Estimates, from a fitted model

It is known that Al2Ce3 has an ML-estimated elastic constant C12 of 25.6 GPa.